According to ML-r2SCAN+rVV10, the (1-10) face of SnBaSb2S6 (No. 2) has an ionization potential (IP) of 5.38 eV.